Approximate values: calculated results with some random noise added.

Method: approximate r2SCAN; property: lowest energy found relative to the nearest pair (charge 0, 4.14 Å apart); structure: Cl on Se's site next to Ta on W's site in 2H-WSe2 (P63/mmc); value: 0.8 eV.
The approximate HSE06 functional places the metastable transition level below conduction band (+3/+2) for the complex formed by a F-for-O substitution and a N-for-O substitution in ordered Hf0.5Zr0.5O2 (Pc, No. 7, ordered alloy phase) at about 4.02 eV.
Modelling the InAs/GaSb(001) heterojunction with an interfacial Al_Ga defect (0.66·10¹⁴ at./cm²) with approximate r2SCAN, one finds that the segregation energy (from the interior of GaSb) is -0.02 eV.
The table lists the approximate HSE06 binding energy (positive if they attract) (F_O(+1) + v_Y(+1) → F_O–v_Y(+2)) for the complex formed by a F-for-O substitution and an Y vacancy in cubic Y2O3 (Ia-3, No. 206) (remark: the host may rearrange around F_O–v_Y(+2); the host may rearrange around v_Y(+1)) as 0.61 eV.
For 1L-SnSe2/1L-HfNCl, approximate r2SCAN+rVV10 with HSE06 band edges gives the electron barrier from the lower sheet into the upper as -1.28 eV.
In the approximate HSE06 description of Mn hopping between interstitial positions in 4H-SiC (q = +1) (remark: The lowest form's or the saddle's largest moves, in the smaller cell and then in HSE06, add up to over 0.8 Å, so HSE06's value is less sure; At the highest saddle the closed shell isn't the lowest electronic state; If the spin changes on the way, to 2 unpaired electrons, the barrier in r2SCAN in the smaller cell could be as low as 3.01 eV; If the spin changes on the way, to 4 unpaired electrons, the barrier in r2SCAN could be as low as 2.41 eV; If the spin changes on the way, to 4 unpaired electrons, the barrier in HSE06 could be as low as 2.28 eV), the migration barrier (within the (0 0 1) plane) is about 3.12 eV.
Using approximate HSE06, we find that the binding energy (positive if they attract) (between neutral defects) for the complex formed by a Ge-for-Ga substitution and a S-for-N substitution in wurtzite GaN (P6_3mc, No. 186) is -0.95 eV.
Within the approximate r2SCAN approximation, the migration barrier (in all three dimensions) for Mo migration by the vacancy mechanism in Ag (Fm-3m, fcc, on Ag's site, paired with a vacancy of Ag) takes the value about 0.7 eV.
The upper bound on the migration barrier (in all three dimensions) for Fe hopping between interstitial positions in θ-Al2O3 (q = +3, unpaired electrons: 5), according to approximate r2SCAN, is 1.6 eV.
Based on approximate r2SCAN, the partition energy (inside Si0.75Ge0.25 less inside Si) for Sb in place of Ge or Si at the interface of Si0.75Ge0.25 on Si(110) (1.19×10¹⁴ per cm²) (remark: the alloy is an ordered stand-in) is estimated at about -0.11 eV.
Evaluating the shift of the electron barrier for Ga for Ge in plane 3 (site 4, with 1 Ti, 1 Ge and 3 Si as neighbours) at a contact of amorphous Ti0.33(Si,Ge)0.67 on Si0.5Ge0.5, sample 4 with approximate HSE06 + SOC gives 0.4 eV.
